Calculated results with some random noise added

We ran approximate HSE06 on the nearest-neighbour pair of an empty O lattice site and H at an interstitial site in monoclinic HfO2 (remark: the atom fills the vacancy) and found that its transition level above valence band (+1/-1) is 5.02 eV.
When a complex of Ge at a site normally held by Zr and a single Ga atom replacing Zr at nearest-neighbour separation in baddeleyite (ZrO2) is calculated with approximate HSE06, the -1/-3 thermodynamic level (from VBM) is 3.6 eV.
When a complex of an Al atom occupying a B site and B substituting for N in h-BN (space group P63/mmc) is calculated with approximate HSE06, the -1/-2 level, VBM-referenced is 4.38 eV.
We ran approximate HSE06 on interstitial H in the first coordination shell of one H atom in an interstitial position in α-Al2O3 (space group R-3c) (remark: a lower state of H_i–H_i(+3) may be missing) and found that its thermodynamic +3/+2 level above the valence band is -0.23 eV.
When substitutional P on the S site in the first coordination shell of Ta at a site normally held by Mo in bulk 2H-MoS2 is calculated with approximate HSE06, the energy of the -1/-2 transition above the valence band top is 0.36 eV.
We ran approximate HSE06 on P at a site normally held by Si and substitutional As on the Si site side by side in 4H-SiC and found that its +2/0 thermodynamic level (from VBM) is 2.45 eV.
We ran approximate HSE06 on Be occupying one Ga site immediately neighbouring the Ca_Ga substitutional defect in β-Ga2O3 (space group C2/m) and found that its position of the 0/-1 level above the VBM is 2.03 eV.
We ran approximate HSE06 on one Li atom in an interstitial position immediately neighbouring a vacancy left by a missing Si atom in α-quartz SiO2 (remark: the host may rearrange around v_Si–Li_i(-1)) and found that its transition level above valence band (-1/-2) is 4.48 eV.
When one N atom in place of a host O atom with In occupying one Sn site as its nearest neighbour in litharge-type SnO is calculated with approximate HSE06, the transition level above valence band (-1/-2) is 0.54 eV.
When the tungsten vacancy in 2H-WSe2 is calculated with approximate HSE06, the -2/-3 thermodynamic level (from VBM) is 1.27 eV.
We ran approximate HSE06 on the Hf_La substitutional defect in the first coordination shell of a single La vacancy in hexagonal La2O3 and found that its transition level above valence band (+1/0) is 0.1 eV.
When substitutional P on the Ge sublattice next to a H interstitial in germanium is calculated with approximate HSE06 (remark: at or just beyond a band edge in HSE06), the transition level above valence band (+2/0) is -0.33 eV.
When substitutional As on the Ga sublattice next to Si on the Ga site in cubic GaAs is calculated with approximate HSE06, the transition level above valence band (+2/+1) is 0.54 eV.
When a nearest-neighbor pair of a Si interstitial and As in place of one Si atom in silicon is calculated with approximate HSE06, the position of the +3/+1 level above the VBM is 0.12 eV.
We ran approximate HSE06 on one Hf atom in place of a host Si atom directly beside Hf at a site normally held by Si in β-Si3N4 and found that its 0/-1 level relative to the VBM is 3.83 eV.
We ran approximate HSE06 on sodium substituting for magnesium beside a Li_Mg substitution in rock-salt MgO and found that its ε(-1/-2) − E_V is 1.33 eV.
We ran approximate HSE06 on Sn on In's site next to Zn on Ga's site in crystalline InGaZnO4, with Ga and Zn ordered in rows and found that its transition level above valence band (+1/0) is 0.43 eV.
We ran approximate HSE06 on a N atom occupying an O site in rhombohedral LaAlO3 and found that its (0/-1) level measured from the valence band maximum is 1.5 eV.